ML-r2SCAN+rVV10 predicts that Hf0.42Al0.27La0.2Ta0.11O1.82 glass (remark: a learned potential made the glass) has a mean cation coordination number of 6.02.

ML-r2SCAN+rVV10 gives Ge0.51Sr0.27Hf0.22O1.73 glass (remark: a learned potential made the glass) a mean cation coordination number of 5.43.

ML-r2SCAN+rVV10 gives amorphous Hf53La27Al11Sr9 oxide (remark: a learned potential made the glass) a mean cation coordination number of 6.27.

ML-r2SCAN+rVV10 gives Mg0.58Nb0.42O1.63 glass (remark: a learned potential made the glass) a mean cation coordination number of 5.38.

ML-r2SCAN+rVV10 predicts that amorphous Ag36Si32Hf32 oxide (remark: a learned potential made the glass) has a mean cation coordination number of 5.15.

ML-r2SCAN+rVV10 gives Ta0.48Hf0.41Sr0.11O2.13 glass (remark: a learned potential made the glass) a mean cation coordination number of 6.21.

ML-r2SCAN+rVV10 predicts that Si0.43Zn0.27Sn0.18Ta0.12O1.79 glass (remark: a learned potential made the glass) has a mean cation coordination number of 4.54.

ML-r2SCAN+rVV10 predicts that amorphous 27.4Nb2O5·54.8TiO2·17.8HfO2 (remark: a learned potential made the glass) has a mean cation coordination number of 5.74.

ML-r2SCAN+rVV10 predicts that Ga0.45In0.41Zn0.14O1.43 glass (remark: a learned potential made the glass) has a mean cation coordination number of 4.95.

ML-r2SCAN+rVV10 gives Ge0.76Zr0.24O2 glass (remark: a learned potential made the glass) a mean cation coordination number of 4.60.

ML-r2SCAN+rVV10 predicts that Zn0.83Ga0.14W0.03O1.13 glass (remark: a learned potential made the glass) has a mean cation coordination number of 4.20.

ML-r2SCAN+rVV10 predicts that Ti0.48Zr0.33Nb0.19O2.095 glass (remark: a learned potential made the glass) has a mean cation coordination number of 6.01.

ML-r2SCAN+rVV10 predicts that amorphous Zn59Ga23Si18 oxide (remark: a learned potential made the glass) has a mean cation coordination number of 4.22.

ML-r2SCAN+rVV10 predicts that amorphous K67Hf33 oxide (remark: a learned potential made the glass) has a mean cation coordination number of 5.66.

ML-r2SCAN+rVV10 gives Zn0.4Hf0.39W0.21O1.81 glass (remark: a learned potential made the glass) a mean cation coordination number of 5.31.

ML-r2SCAN+rVV10 gives Al0.68Ti0.32O1.66 glass (remark: a learned potential made the glass) a mean cation coordination number of 4.97.

ML-r2SCAN+rVV10 predicts that Si0.82Hf0.18O2 glass (remark: a learned potential made the glass) has a mean cation coordination number of 4.24.

ML-r2SCAN+rVV10 predicts that Ta0.75P0.25O2.5 glass (remark: a learned potential made the glass) has a mean cation coordination number of 5.18.

ML-r2SCAN+rVV10 gives Zn0.8Ga0.15Sn0.05O1.12 glass (remark: a learned potential made the glass) a mean cation coordination number of 4.27.

ML-r2SCAN+rVV10 gives amorphous La42Y30Zr16Sr12 oxide (remark: a learned potential made the glass) a mean cation coordination number of 6.23.

ML-r2SCAN+rVV10 predicts that hafnium lanthanum zirconium oxynitride glass (La/(Hf+La+Zr) = 0.26, Zr/(Hf+La+Zr) = 0.06, N/(N+O) = 0.34) (remark: a learned potential made the glass) has a mean cation coordination number of 6.06.

ML-r2SCAN+rVV10 predicts that Ta0.68Hf0.18Si0.14O2.34 glass (remark: a learned potential made the glass) has a mean cation coordination number of 5.46.

ML-r2SCAN+rVV10 predicts that Ga0.59Zn0.23In0.18O1.39 glass (remark: a learned potential made the glass) has a mean cation coordination number of 4.66.

ML-r2SCAN+rVV10 predicts that Ge0.5Zn0.5O1.5 glass (remark: a learned potential made the glass) has a mean cation coordination number of 4.36.

ML-r2SCAN+rVV10 gives Sn0.55Zn0.23In0.22O1.66 glass (remark: a learned potential made the glass) a mean cation coordination number of 5.51.

ML-r2SCAN+rVV10 predicts that amorphous Te71Y29 oxide (remark: a learned potential made the glass) has a mean cation coordination number of 4.74.

ML-r2SCAN+rVV10 predicts that amorphous Nb88Ta8Al4 oxide (remark: a learned potential made the glass) has a mean cation coordination number of 5.49.

ML-r2SCAN+rVV10 predicts that silicon aluminum oxynitride glass (Al/(Si+Al) = 0.17, N/(N+O) = 0.6) (remark: a learned potential made the glass) has a mean cation coordination number of 4.03.

ML-r2SCAN+rVV10 predicts that Hf0.53Al0.35Bi0.12O1.765 glass (remark: a learned potential made the glass) has a mean cation coordination number of 5.69.

ML-r2SCAN+rVV10 predicts that Zr0.93Ti0.07O2 glass (remark: a learned potential made the glass) has a mean cation coordination number of 6.53.

ML-r2SCAN+rVV10 gives amorphous Si42Al29B29 oxynitride with 15% N (remark: a learned potential made the glass) a mean cation coordination number of 3.76.

ML-r2SCAN+rVV10 gives amorphous Si75Al25 oxynitride with 55% N (remark: a learned potential made the glass) a mean cation coordination number of 4.06.